Sr$_{2}$CaH$_{6}$ in P2$_{1}$, No. 4 was studied in ML-DFT-HSE06, where its estimated band gap E$_{g}$ equals 4.0 eV.
CaAg6Se8 in R-3 was studied in ML-DFT-HSE06, where its estimated band gap E$_{g}$ equals 0.0 eV.
Within ML-evGW0, GdAsO$_{4}$ in P2$_{1}$/c, No. 14 is found to have an estimated band gap E$_{g}$ of 7.4 eV.
Mg3CrV2Te9 in C2/m was studied in ML-DFT-HSE06, where its estimated band gap E$_{g}$ equals 0.0 eV.
Rb4PdSbCl12 in P4/mmm, no. 123 was studied in ML-DFT-HSE06, where its estimated band gap E$_{g}$ equals 0.3 eV.
Mg$_{3}$MnTe$_{4}$ in P$\bar{4}$3m, No. 215 was studied in ML-DFT-HSE06, where its estimated band gap E$_{g}$ equals 3.1 eV.
Within ML-DFT-HSE06, LiBaAlAs2 in C2/m is found to have an estimated band gap E$_{g}$ of 1.3 eV.
Within ML-DFT-HSE06, SnGe2Si in I-42d is found to have an estimated band gap E$_{g}$ of 0.9 eV.